To the reader: each result here is what a machine-learned model estimates the named functional would give, not a calculation or measurement. Some random noise has been added.

Entry for a defect pair in zircon, ZrSiO4 with Pd on the Zr sublattice next to C at an interstitial site: ML-predicted HSE06 neutral-pair binding energy (positive when the pair is more stable than its separate neutral parts) = about 3.15 eV.
The ML-predicted HSE06 data give the defect-pair binding energy for zinc-blende InP with a vacancy on the P sublattice sitting right next to one Mn atom in place of a host In atom (remark: all defects neutral) as 0.0 eV.
Next is one Si atom in place of a host Se atom directly beside the Bi-on-Se substitution in zinc-blende ZnSe, where ML-predicted HSE06 puts the pair binding strength (energy by which the neutral pair lies below its separate neutral constituents) at 0.9 eV.
In this work, the pair stabilization energy (energy saved by combining two neutral defects into a neutral complex) for interstitial F immediately neighbouring interstitial B in 3C-SiC at the ML-predicted HSE06 level is 2.18 eV.
At the ML-predicted HSE06 level, the pair dissociation energy (energy needed to split the neutral pair into isolated neutral defects) for H substituting for F immediately neighbouring Sr substituting for Ca in fluorite CaF2 is about 0.4 eV.
For Y2O3 with the Ag_i defect sitting right next to H on the O sublattice, the ML-predicted HSE06 pair binding energy (neutral charge states, negative if unbound) is 2.72 eV.
Q: What is the ML-predicted HSE06 pair binding energy for one Nb atom in an interstitial position and one Zn atom in an interstitial position on neighbouring sites in hexagonal La2O3 (remark: all defects neutral)? A: about 0.82 eV.
The entry for the Mo interstitial with the H_O substitutional defect as its nearest neighbour in β-Ga2O3 records the ML-predicted HSE06 pair dissociation energy (energy needed to split the neutral pair into isolated neutral defects) as 1.75 eV.
ML-predicted HSE06 puts the neutral complex binding energy for the Au interstitial paired with an extra Pd atom between lattice sites at nearest-neighbour distance in AlAs (F-43m) at 1.7 eV.
The ML-predicted HSE06 number for the pair binding strength (energy by which the neutral pair lies below its separate neutral constituents) of Fe on the Ga sublattice and the V_As defect in adjacent positions in the In0.5Ga0.5As, with In and Ga in alternate (001) planes (the real alloy is mostly random) lattice is about 0.26 eV.
Density functional theory with ML-predicted HSE06 puts the neutral complex binding energy for Ge substituting for W with one Ni atom in an interstitial position as its nearest neighbour in bulk 2H-WSe2 at 1.77 eV.
The ML-predicted HSE06 pair binding energy for the Si_Mo substitutional defect as a nearest neighbour of a single Ti adatom in monolayer MoS2 (remark: all defects neutral) is 3.4 eV.
Using ML-predicted HSE06, we find that the neutral binding energy (referenced to the two isolated neutral defects, positive if pairing is favoured) for the Zr-on-Mg substitution in the first coordination shell of vanadium on the Mg sublattice in MgO (Fm-3m) is 2.8 eV.
